Output of a DFT surrogate for possibly hypothetical materials (not first-principles results)

When Sn2MnNiO6 (space group R-3, No. 148) is calculated with ML-r2SCAN+U, the conduction-band effective mass is 0.30 m0.